Estimates for ideal, clean interfaces

We ran ML-r²SCAN+rVV10 on DyH₂(111)/Zr₂Ni(101) and found that its work of separation (WoS) is 2.06 J m-2.
When Pm-3m HfRu(111) on I4/mmm Sm2O2Te(101) is calculated with ML-r²SCAN+rVV10 (remark: this method failed a lab check: work of separation), the work of separation (WoS) is 2.03 J m-2.
We ran ML-r²SCAN+rVV10 on Sr(10-10)/BeSe(111)A (remark: this method failed a lab check: work of separation) and found that its work of separation (WoS) is 1.11 J m-2.
When VIr₃(111)/YbHg(111) is calculated with ML-r²SCAN+rVV10, the work of separation (WoS) is 2.86 J m-2.
We ran ML-r²SCAN+rVV10 on Pnma Pd3B(110) on F-43m AlSb(110) (remark: this method failed a lab check: work of separation) and found that its work of separation (WoS) is 1.95 J m-2.
We ran ML-r²SCAN+rVV10 on Co(0001)/M′-fergusonite-structured YTaO₄(−111) (remark: this method failed a lab check: a work of adhesion's change between two substrates) and found that its interfacial cleavage energy is 1.15 J m-2.
When HfSi(210)/BiGaO₃(100) is calculated with ML-r²SCAN+rVV10 (remark: this method failed a lab check: work of separation), the work of separation (WoS) is 1.93 J m-2.
We ran ML-r²SCAN+rVV10 on Ca(100)/VFeSb(100) (remark: this method failed a lab check: work of separation) and found that its work of separation (WoS) is 2.25 J m-2.
We ran ML-r²SCAN+rVV10 on NiSi(011)/hexagonal C(0001) and found that its work of separation (WoS) is 0.35 J m-2.
When Co₂FeAl(111)/YAg(110) is calculated with ML-r²SCAN+rVV10, the work of separation (WoS) is 3.53 J m-2.
When Ge(100)/Si(110) is calculated with ML-r²SCAN+rVV10, the work of separation (WoS) is 2.06 J m-2.
When Mg(0001)/NdPt₂(100) is calculated with ML-r²SCAN+rVV10, the work of separation (WoS) is 2.44 J m-2.
We ran ML-r²SCAN+rVV10 on VP(10-10)/Cu₃PSe₄(010) (remark: this method failed a lab check: work of separation) and found that its work of separation (WoS) is 1.15 J m-2.
We ran ML-r²SCAN+rVV10 on Ti₂C(111)/TiTc(100) and found that its work of separation (WoS) is 5.2 J m-2.
We ran ML-r²SCAN+rVV10 on tetragonal PbTiO₃(100)/KHoS₂(10-14) and found that its work of separation (WoS) is 1.62 J m-2.
When PrCd(100)/BaB₂Se₆(001) is calculated with ML-r²SCAN+rVV10 (remark: this method failed a lab check: work of separation), the work of separation (WoS) is 2.84 J m-2.
When Pd₂Ge(11-21)/Ti₃Al(0001) is calculated with ML-r²SCAN+rVV10, the work of separation (WoS) is 3.81 J m-2.
When hexagonal MoTe₂(0001)/GeS(100) is calculated with ML-r²SCAN+rVV10, the work of separation (WoS) is 0.34 J m-2.
We ran ML-r²SCAN+rVV10 on Zn(0001)/wurtzite-structured BeO(10−10) (remark: this method failed a lab check: a work of adhesion's change between two substrates) and found that its interfacial cleavage energy is 0.38 J m-2.
We ran ML-r²SCAN+rVV10 on Cd(0001)/CuAlS₂(110) (remark: this method failed a lab check: work of separation) and found that its work of separation (WoS) is 0.46 J m-2.
When P63/mmc Ti(10-10) on P-3m1 PtSe2(0001) is calculated with ML-r²SCAN+rVV10, the work of separation (WoS) is 2.95 J m-2.
We ran ML-r²SCAN+rVV10 on Ni₃Ge(110)/AlF₃(11-20) (remark: this method failed a lab check: work of separation) and found that its work of separation (WoS) is 0.67 J m-2.
When FeSn(0001)/LiO(0001) is calculated with ML-r²SCAN+rVV10 (remark: this method failed a lab check: work of separation), the work of separation (WoS) is 0.75 J m-2.
We ran ML-r²SCAN+rVV10 on TaB(111)/Ta₃AlC₂(0001) and found that its work of separation (WoS) is 5.6 J m-2.